Surrogate-model predictions for materials that may not exist (not calculations)

crystal  space group  case  method  result
Cu1 O2 Si1  R$\bar{3}$m  temp. 300 K  ML-DFT (r2SCAN)  isotopically pure lattice thermal conductivity 42 W/m-K
O7 Ra2 Ru2  R$\bar{3}$m  (01$\bar{1}$5) surface plane  ML-r²SCAN+rVV10  work function 4.63 eV